Machine-learning estimates, not calculations

Crystal, Method, Remark, W_sep [J m⁻²]
DyH₂(110) [Fm3̄m] on HfO₂(100) [Pca2₁], ML-r2SCAN+rVV10, this method failed a lab check: work of separation, 1.6
NbIr(110) [P4/mmm] on Ba₂Bi₂O₅(100) [P2₁/c], ML-r2SCAN+rVV10, this method failed a lab check: work of separation, 1.9